Estimates from a network trained on simulations for materials that may not exist.

tetragonal Cd8Si15Ga (P4mm, tetragonal) / ML-LDA / rigidity modulus 31.6 GPa
orthorhombic ScCuCaSe3 (Cmcm, orthorhombic), Pd dopant on a Cu site, in the growth that favours it most / ML-r2SCAN with HSE06 band edges (remark: further charges may be stable) / energy of defect formation with the Fermi level at the gap centre 0.94 eV
tetragonal NaBH4 (P42/nmc, tetragonal), Sr dopant on a Na site / ML-r2SCAN with HSE06 band edges (remark: further charges may be stable) / ε(+/0) − Ev 6.64 eV
cubic Sr3SbN (Pm-3m, cubic) / ML-r2SCAN / bulk elastic modulus 49.7 GPa
TiSi2/SiGe(100) / ML-r2SCAN with HSE06 band edges (remark: this method failed a lab check) / n-SBH 0.64 eV
Sr4Ga6O12Te (I-43m), (211) surface / ML-r2SCAN / surface energy γ 1.06 J/m2
cubic Ga5Bi3O12 (Ia-3d, cubic), native Bi interstitial / ML-r2SCAN with HSE06 band edges (remark: further charges may be stable) / ε(+/0) − Ev 3.01 eV
amorphous Ga51Si25S24 oxide / ML-r2SCAN+rVV10 (remark: a learned potential made the glass) / modulus of elasticity 60 GPa
P63mc InN(10-10) on P21/c ZrO2(11-1) / ML-r2SCAN+rVV10 (remark: this method failed a lab check) / work of separation per unit area 1.41 J/m2
CdO(100) [Fm-3m] deposited on Ba2ZnN2(001) [I4/mmm], lattice match 2 / ML-r2SCAN+rVV10 with HSE06 band edges / barrier height for holes going from CdO to Ba2ZnN2 -1.51 eV
ZrO2 covered by largely disordered Be3Ni / ML-r2SCAN (remark: a learned potential made the glass) / unrelaxed work of separation 3.46 J/m2
trigonal Y2Pb5Te8 (P-3m1, trigonal), neutral Te vacancy defect, Te-rich / ML-r2SCAN+rVV10 / ΔEf 2.54 eV
orthorhombic IrBeSbS2 (Pca21, orthorhombic), (110)-oriented surface / ML-r2SCAN+rVV10 / VBM depth below vacuum 5.27 eV
tetragonal ZnP4 (P41212, tetragonal), (210)-oriented surface / ML-r2SCAN+rVV10 / VBM depth below vacuum 5.11 eV
R-3c Zr3O(11-23) on Fd-3m Ge(100) / ML-r2SCAN+rVV10 (remark: this method failed a lab check) / work of separation per unit area 3.05 J/m2
tetragonal Ag3YOCl4 (P4/nmm, tetragonal) / ML-HSE06 / ε∞ 3.84
triclinic As2O3 (P-1, triclinic) / ML-r2SCAN+rVV10 / average lattice thermal conductivity κL at 300 K without isotope scattering (Boltzmann transport equation, r2SCAN) 1.60 W/(m K)
GeSe2 (P-3m1), (0001) surface / ML-r2SCAN+rVV10 / surface energy γ 0.16 J/m2
ZnSnSb2(110) [I-42d]/SmSF(001) [P4/nmm] interface / ML-r2SCAN+rVV10 (remark: this method failed a lab check) / work of separation per unit area 0.38 J/m2
SrSnO3/KTaO3 on PbHfO3(001) / an ML model of a dielectric-dependent hybrid + SOC (remark: this method failed a lab check) / barrier height for holes going from SrSnO3 to KTaO3 -0.54 eV
BaRa2Al2F12 (Cmc21) / ML-r2SCAN / average electron effective mass 0.50 m₀
amorphous Ti54Fe23Zr14Nb9 / ML-r2SCAN (remark: a learned potential made the glass) / formation energy per atom 0.09 eV per atom
LiAgCdSnSe4 (I-4) / ML-r2SCAN+rVV10 (remark: without LO-TO splitting) / highest Γ-point phonon frequency 322 cm-1
tetragonal Ni2Y2LaC2N3 (I4/mmm, tetragonal) / ML-r2SCAN / bare plasma frequency ωpl 3.33 eV
Ca(001)/Hf-terminated orthorhombic perovskite-structured SrHfO3(010) / ML-r2SCAN+rVV10 (remark: this method failed a lab check) / interface separation energy 1.50 J/m2
monoclinic SnTi2O5 (P21/c, monoclinic), (11-2)-oriented surface / ML-r2SCAN+rVV10 / VBM depth below vacuum 5.93 eV
monolayer h-BN on In(001) / ML-r2SCAN+rVV10 with HSE06 band edges (remark: this method failed a lab check) / n-SBH 2.61 eV
orthorhombic Co4U3HfB12O4 (Pmmm, orthorhombic) / ML-PBEsol / formation energy per atom -1.12 eV per atom
hexagonal Zr16Hf3YN15 (P63/mmc, hexagonal), (10-12)-oriented surface / ML-r2SCAN / vacuum work function 3.29 eV
triclinic Rh2Sn3Ag2TiS11 (P1, triclinic), at 300 K / ML-r2SCAN / isotope-pure lattice thermal conductivity (LTC) 1.51 W/(m K)
orthorhombic Zn15Fe16Si3SnRu5 (Pmn21, orthorhombic) / ML-r2SCAN / bare plasma frequency ωpl 2.58 eV
monoclinic GaSr2SiP (P21/m, monoclinic), Ge dopant on a P site / ML-DD-RSH-CAM (remark: further charges may be stable) / ε(0/-) − Ev 0.36 eV